Estimates from a network trained on simulations for real and hypothetical materials (not calculations)

Formula, Theory, Remark, Formation energy [eV atom⁻¹]
non-crystalline Ge0.44Si0.06As0.11Te0.39, ML-r²SCAN+D3, a learned potential made the glass, 0.1
non-crystalline Ti0.52Sc0.26Ge0.22O1.87, ML-r2SCAN meta-GGA, a learned potential made the glass, -2.9